Estimated by a model fitted to DFT

A Cr–Ge defect pair (Crᵢ–Ge_{Al}) in theta-aluminum(III) oxide [C2/m] was studied in ML-HSE06 hybrid DFT (remark: shallow levels aren't counted), where its (+2/+1) defect level above the top of the valence band equals 3.87 eV. An O–vacancy defect pair (Oᵢ–Vac_{Hf}) in o-hafnium(IV) oxide [Pca2₁] was studied in surrogate HSE06 hybrid DFT (remark: shallow levels aren't counted), where its (+2/0) defect level above the top of the valence band equals 1.09 eV.